# ML estimates for materials that may not exist

## Ca4Mg8O3Sb6 in C2/c, point defect O_Sb, growth conditions giving the lowest defect formation energy
ML-r²SCAN+rVV10 with HSE06 band edges results
remark: further charges may be stable
defect formation energy E^f for a mid-gap Fermi level: 1.96 eV

## N6V2F4 in P21/c, Si on N's site
an ML model of the study of a defect (r²SCAN+rVV10, against HSE06's band edges) results
remark: further charges may be stable
defect formation energy at mid-gap under the most favorable growth conditions: 5.11 eV

## AgGaMgTe3 in Cm, point defect Ga_Ag, growth conditions giving the lowest defect formation energy
ML-r²SCAN+rVV10 with HSE06 band edges results
remark: further charges may be stable
defect formation energy E^f for a mid-gap Fermi level: 1.09 eV

## CuFNiO in P4/nmm, point defect H_i, growth conditions giving the lowest defect formation energy
ML-r²SCAN with HSE06 band edges results
remark: further charges may be stable
defect formation energy E^f for a mid-gap Fermi level: 1.63 eV

## Al3HO5 in P1, point defect H_i, growth conditions giving the lowest defect formation energy
ML-r²SCAN with HSE06 band edges results
remark: further charges may be stable
defect formation energy E^f for a mid-gap Fermi level: 2.07 eV

## AsCa6NP2 in P21/c, point defect V_N, growth conditions giving the lowest defect formation energy
ML-r²SCAN with HSE06 band edges results
remark: further charges may be stable
defect formation energy E^f for a mid-gap Fermi level: 0.63 eV

## Ag2ZnSnS4 (silver zinc tin sulfide) in I-42m, substitutional Dy on the Ag site, at the allowed chemical potentials that minimize its formation energy
ML-r²SCAN with HSE06 band edges results
remark: further charges may be stable
defect formation energy E^f for a mid-gap Fermi level: 1.90 eV

## strontium bismuth niobate (SrBi2Nb2O9) in Cmc21, point defect V_Bi, growth conditions giving the lowest defect formation energy
ML-r²SCAN with HSE06 band edges results
remark: further charges may be stable
defect formation energy E^f for a mid-gap Fermi level: 2.88 eV

## ordered Sr0.5Ca0.5Se in P4/mmm, point defect P_Se, growth conditions giving the lowest defect formation energy
ML-r²SCAN with HSE06 band edges results
remark: further charges may be stable
defect formation energy E^f for a mid-gap Fermi level: 0.80 eV

## ScAl3N4 in Cm, N on Al's site, in the growth that favours it most
ML-r²SCAN with HSE06 band edges results
remark: further charges may be stable
defect formation energy E^f for a mid-gap Fermi level: 7.43 eV

## AuBBaK2O3 in P63/mmc, point defect Li_i
an ML model of the study of a defect (r²SCAN, against HSE06's band edges) results
remark: further charges may be stable
defect formation energy at mid-gap under the most favorable growth conditions: 1.08 eV

## AlIn2P3 in I-4m2, point defect Sn_In
an ML model of the study of a defect (r²SCAN, against HSE06's band edges) results
remark: further charges may be stable
defect formation energy at mid-gap under the most favorable growth conditions: 0.08 eV

## Ag2HgS2Se2Sn in C2, point defect Fe_Sn
an ML model of the study of a defect (r²SCAN+rVV10, against HSE06's band edges) results
remark: further charges may be stable
defect formation energy at mid-gap under the most favorable growth conditions: 0.95 eV

## ordered Sn0.5Si0.5S2 in I-4, point defect Mg_Sn
an ML model of the study of a defect (r²SCAN, against HSE06's band edges, with one trapped carrier's self-interaction removed) results
remark: further charges may be stable
defect formation energy at mid-gap under the most favorable growth conditions: 1.56 eV

## Cd2HgS3 in Cc, point defect P_S, growth conditions giving the lowest defect formation energy
ML-r²SCAN+rVV10 with HSE06 band edges results
remark: further charges may be stable
defect formation energy E^f for a mid-gap Fermi level: 1.59 eV

## Zr3GeO8 in Immm, interstitial H
an ML model of the study of a defect (r²SCAN, against HSE06's band edges) results
remark: further charges may be stable
defect formation energy at mid-gap under the most favorable growth conditions: 0.31 eV